Sr6SiO8 in Fm-3m, migration of the Sr interstitial, ion charge: 2, path: the easiest / ML-HSE06 on a learned potential's paths / migration barrier: 2.00 eV
niobium nickel germanide (NbNiGe2) in Pnma / ML-r2SCAN / mean linear thermal expansion at 300 K: 9.9 ppm/K
HfO2 with a Tl overlayer, with 4.5 interfacial O atoms per nm² / ML-r2SCAN (remark: a learned potential made the glass) / unrelaxed work of separation: 2.32 J/m²
CaSr7MnTi7O24 in R3m / ML-r²SCAN+U (remark: without LO-TO splitting) / highest zone-center phonon frequency: 852 cm-1
P6_3/mmc Hf (10-11) on a Fm-3m Mg2Sn (111) substrate / ML-r²SCAN+rVV10 (remark: this method failed a lab check) / work of separation: 1.90 J/m²
non-crystalline lutetium-germanium-tellurium (42 at.% Lu, 31 at.% Ge and 27 at.% Te) / ML-r²SCAN+rVV10 (remark: a learned potential made the glass) / Young's modulus: 57 GPa
cesium silver sulfide (CsAg5S3) in P4_2/mnm, P atom occupying a S lattice site / ML-HSE06 (remark: further charges may be stable) / transition level above valence band (0/-1): 0.40 eV
In0.5625Ga0.4375As/Al0.625Ga0.375As0.4375Sb0.5625 on In0.125Ga0.875As(001) / ML-HSE06+SOC (remark: this method failed a lab check) / electron barrier from the first layer into the second: 0.74 eV
copper germanide (Cu8Ge) in I4/mmm / ML-r2SCAN / phonon-limited resistivity at 300 K: 5.1 μΩ cm
ZnSeTe (56.25% Te)/AlAsSb (43.75% Sb), coherently strained to (001)-oriented GaAs0.9375P0.0625 / ML-HSE06+SOC (remark: this method failed a lab check) / hole barrier from the first layer into the second: -0.35 eV
Sc9Zr4N14 in P-1, (03-1) surface / ML-r2SCAN / surface energy: 1.37 J/m2
PoAsS in P213, (110) surface, from the bulk band edges / ML-r2SCAN / ionization energy: 4.98 eV
Zr-Ni-In-Bi compound Zr2Ni2InBi in I-42d, (100) surface plane / ML-r2SCAN / surface energy: 1.74 J/m2
In0.125Al0.8125Ga0.0625Sb/Hg0.5625Cd0.4375Se0.9375Te0.0625, coherently strained to (001)-oriented GaSb / ML-HSE06+SOC (remark: this method failed a lab check) / electron barrier from the first layer into the second: -1.58 eV
barium calcium telluride (Ba4CaTe5) in R-3m, (10-17) surface plane, from the bulk band edges / ML-r²SCAN+rVV10 / ionization energy: 4.55 eV
LiCdVO4 in Cmcm / ML-r²SCAN+U / formation energy: -2.19 eV/atom
RbGaCr2O8 in C2/m, Mg on Ga's site / ML-r²SCAN with HSE06 band edges (remark: further charges may be stable) / transition level above valence band (0/-1): 1.07 eV
Zr3Se in I-4, Se and Zr on each other's sites, charge: 0 / ML-r2SCAN / energy to exchange two nearby atoms: 2.57 eV
LiCl (lithium chloride) in P6_3/mmc / ML-r2SCAN / shear modulus: 19.5 GPa
TiN(001) on YF3(111) (β-YF3 structure) / ML-r²SCAN+rVV10 with HSE06 band edges / electron barrier: 2.74 eV
W (wolfram), isolated Y solute atom / ML-r2SCAN / heat of solution from its element: 2.49 eV
Na6Ca3(LaO3)4 in P-1 / ML-r2SCAN / shear modulus: 44.4 GPa
Ge3NbO7N in Cm / ML-r2SCAN / formation energy: -1.79 eV/atom
sodium indium sulfide (NaInS2) in R-3m, neutral Na vacancy, Na-rich conditions / ML-r2SCAN / formation energy: 3.90 eV